formula; space group; case; method; remark; midgap formation energy [eV]
Be1 Cd3 Te4; I-42m, tetragonal; substitutional P impurity at the Te site, at the chemical potential limit most favorable to the defect; ML-r²SCAN+rVV10 with HSE06 band edges; further charges may be stable; 0.5